Machine-learning estimates, not calculations

According to ML-HSE06, a single S atom replacing O in the first coordination shell of one P atom in place of a host Hf atom in monoclinic HfO2 (remark: shallow levels aren't counted) has a E(+1/-1) − E_VBM of 4.22 eV.

At the ML-predicted HSE06 level, Cu at a site normally held by Zr paired with a single Zn atom replacing Zr at nearest-neighbour distance in monoclinic ZrO2 (space group P21/c) (remark: shallow levels aren't counted) shows a transition level above valence band (-3/-4) of 2.47 eV.